## Ag2CuPS4 (space group I-4)
ML-r²SCAN results
static dielectric constant ε_0: 9.9

## monolayer GaS on Sc(0001)
ML-r²SCAN+rVV10 results
unrelaxed work of adhesion: 5.98 J/m2

## Pt2Pr2O7 (space group Fd-3m)
ML-r²SCAN results
shear modulus μ: 87 GPa

## Ag2FeSiS4 (space group Pc), (010) surface, from the bulk band edges
ML-HSE results
ionisation energy: 6.49 eV

## VCu2P7O22 (space group Ama2, no. 40)
ML-r²SCAN results
estimated band gap: 1.02 eV

## AlGaAs (62.5% Al)–InAlAs (31.25% In) heterointerface grown on AlP(001)
ML-HSE06 + SOC results
remark: this method failed a lab check
VBM of Al0.625Ga0.375As relative to In0.3125Al0.6875As: -0.10 eV

## Ti4Co2MoWN10 (space group Cmcm), (111) surface
ML-r²SCAN results
E_vac − E_F: 4.47 eV

## LaY6Nb3Te4S6 (space group Cm)
ML-r²SCAN results
bulk modulus B: 81 GPa

## YRhGaSb3 (space group C2/m, no. 12)
ML-r²SCAN+rVV10 results
heat of formation: -0.61 eV per atom

## ordered Cd0.25Hg0.75Se0.75S0.25 (space group R3m, no. 160)
ML-PBEsol + SOC results
intrinsic resistivity at 300 K: 69 μΩ·cm

## CuNiMn2S4 (space group I-42m, no. 121)
ML-HSE results
estimated band gap: 0.00 eV

## SnC2 (space group Pa-3, no. 205)
ML-r²SCAN results
heat of formation: 0.26 eV per atom

## Ca2(SeO3)F2 (space group Pnma, no. 62), absolute temperature 300 K
ML-r²SCAN results
lattice thermal conductivity κ_l in the absence of isotopic disorder: 2.64 W/mK

## Ba3CrReAuN5 (space group Pmmn, no. 59)
ML-r²SCAN results
Drude plasma frequency: 1.74 eV

## interface between HfN and AlP (110)
ML-r²SCAN results
interfacial energy γ: 1.41 J/m2

## ordered In0.875Al0.125As (space group F-43m, no. 216), paired Al-on-In and In-on-Al antisites, charge: 0
ML-r²SCAN results
site-exchange energy for two neighboring atoms: -0.15 eV